Learned estimates of DFT results (not simulated directly):

Ti2VOs3 in P-3m1 by ML-r2SCAN -> ρ(300 K) 14.5 μΩ cm
TiTa₂Sb in Ama2 by ML-r2SCAN -> ρ(300 K) 149 μΩ cm
silicon phosphide (SiP) in I4mm by ML-r2SCAN -> ρ(300 K) 7.7 μΩ cm
TbCuSb₂ in P4/nmm by ML-r2SCAN -> ρ(300 K) 21.4 μΩ cm
Dy₂Se₂In in P4/mbm by ML-r2SCAN -> ρ(300 K) 66 μΩ cm
Ti₃CdB₅ in P-3m1 by ML-r2SCAN -> ρ(300 K) 14.2 μΩ cm
Y₃CdSe₂ in Immm by ML-PBEsol -> ρ(300 K) 37.9 μΩ cm
Zr₂NbAg in P4/mmm by ML-PBEsol -> ρ(300 K) 32.3 μΩ cm
PrNi₂Ge₂ in I4/mmm by ML-r2SCAN -> ρ(300 K) 24.9 μΩ cm
Ca₃MgCuNi₂Ge₃ in Fm-3m by ML-PBEsol -> ρ(300 K) 24.1 μΩ cm
Y4PaN5 in Immm by ML-PBEsol -> ρ(300 K) 19.2 μΩ cm
TiTa₄W₃ in P4/mmm by ML-r2SCAN -> ρ(300 K) 16.5 μΩ cm
ordered NiGe₀.₂₅Si₀.₇₅ in P2₁/m by ML-PBEsol -> ρ(300 K) 9.7 μΩ cm
LiCaNi₂Sc₂ in P-3m1 by ML-r2SCAN -> ρ(300 K) 27.2 μΩ cm
PrSc₂Co₂B₂Rh₂ in C2/m by ML-r2SCAN -> ρ(300 K) 37.8 μΩ cm
Fe₃N₂ in Pnma by ML-r2SCAN -> ρ(300 K) 93 μΩ cm
Sr₁₄Ca₄ScBPt in I4/mmm by ML-r2SCAN -> ρ(300 K) 58 μΩ cm
Tb₃Cr₆Ni₂Ge₁₀ in P6/mmm by ML-r2SCAN -> ρ(300 K) 104 μΩ cm
Pd5SnSe2 in I4/mmm by ML-r2SCAN -> ρ(300 K) 51 μΩ cm
Nb2V2Mo3 in C2/m by ML-r2SCAN -> ρ(300 K) 14.5 μΩ cm
Ba3Sr3Zn6Sn in P63/m by ML-r2SCAN -> ρ(300 K) 122 μΩ cm
NaCd in Fd-3m by ML-r2SCAN -> ρ(300 K) 12.7 μΩ cm
La6In2C in Fm-3m by ML-PBEsol -> ρ(300 K) 128 μΩ cm
YbRhSi in Pnma by ML-r2SCAN -> ρ(300 K) 40.5 μΩ cm
Hf3Ti2Al3N6 in P4/nmm by ML-r2SCAN -> ρ(300 K) 29.8 μΩ cm
HfMn₃N₄ in Pm-3m by ML-r2SCAN -> ρ(300 K) 43.4 μΩ cm
Y₂Zn₁₇ in R-3m by ML-r2SCAN -> ρ(300 K) 15.6 μΩ cm
Y₃InCuSi in Amm2 by ML-r2SCAN -> ρ(300 K) 81 μΩ cm
Tm₃Mg₃Sb₆Pd₅Rh in P-62m by ML-r2SCAN -> ρ(300 K) 56 μΩ cm
Y12Co2NiS9 in Cmmm by ML-r2SCAN -> ρ(300 K) 69 μΩ cm
BaRu₂Sn₂ in I4mm by ML-PBEsol with spin–orbit coupling -> ρ(300 K) 59 μΩ cm
ZrSiSb in P4/nmm by ML-r2SCAN -> ρ(300 K) 20.1 μΩ cm